These calculated values have been blurred a little, so none is exact

h-BN in P63/mmc, B on N's site
functional: approximate HSE06
depth of the 0/-1 level below the CBM: 2.32 eV

monoclinic HfO2 in P21/c, O monovacancy in the first coordination shell of La occupying one Hf site
functional: approximate HSE06
depth of the 0/-1 level below the CBM: 1.4 eV

α-Al2O3 in R-3c, Si_Al-Zn_Al complex
functional: approximate HSE06
remark: some electrons of Si_Al–Zn_Al(-4) may be the host's own; Si_Al–Zn_Al(-4) may not be converged
distance of the -2/-4 level below the conduction band: 0 eV

4H-SiC, chlorine in place of one carbon atom next to a nitrogen atom occupying a carbon site
functional: approximate HSE06
charge transition level (0/-1) below the conduction band minimum: -0.02 eV